Estimates from a network trained on simulations for materials that may not exist (not simulated directly)

Li2SiS3 [Imm2]
functional: ML-r2SCAN+rVV10
elastic anisotropy index Aᵁ: 1.60

cubic ZnGa₂O₄(111)/monoclinic Mg₃P₂O₈(011) heterointerface
functional: ML-r2SCAN+rVV10 with HSE06 band edges
conduction-band edge of ZnGa₂O₄ above that of Mg₃P₂O₈: -1.57 eV

rhombohedral manganese nickel tin oxide MnNi₂SnO₆ [R3], calculated at 300 K
functional: ML-r2SCAN+U
thermal diffusivity α (lattice only): 5.2 mm²/s

trigonal GeTe₈As₄Ir [P3m1]
functional: ML-r2SCAN+rVV10 and r2SCAN
infrared intensity IIR of the strongest IR-active phonon: 2906 km/mol

Zr₃Cu₄Si₂/6H-SiC(0001) Schottky junction
functional: ML-r2SCAN with HSE06 band edges
remark: this method failed a lab check
Schottky barrier height for holes: 2.15 eV

monoclinic Co-Ru-Ir compound CoRu₂Ir₃ [P2₁/m]
functional: ML-r2SCAN
longitudinal sound velocity: 5.78 km/s

orthorhombic Cd₂Mg₃Se₃O₈ [Pnma], calculated at 300 K
functional: ML-r2SCAN
median phonon group velocity (heat-carrying modes): 2.55 km/s

tetragonal Mg-Zn-Hf compound Mg₂ZnHf₈ [P4/mmm]
functional: ML-r2SCAN
reflectivity for light of wavelength 633 nm: 59.5 %